Machine-learning estimates, not calculations

o-HfO₂ (Pca2₁, no. 29), Cu_Hf-Sc_Hf associate by ML-HSE06 → binding energy (positive if they attract) (Cu_Hf(+1) + Sc_Hf(0) → Cu_Hf–Sc_Hf(+1)) 0.88 eV
diamond-cubic Ge (Fd-3m), Si on Ge's site next to interstitial Be by ML-HSE06 → binding energy (positive if they attract) (Fermi level at the conduction band's bottom) 0.26 eV
wurtzite GaN (P6₃mc, no. 186), Cl_N-Sc_Ga associate by estimated HSE06 → binding energy (positive if they attract) (Fermi level at the valence band's top) 0.18 eV
4H-SiC (P6₃mc, no. 186), Ba_Si-Oᵢ associate by estimated HSE06 → binding energy (positive if they attract) (between neutral defects) 1.62 eV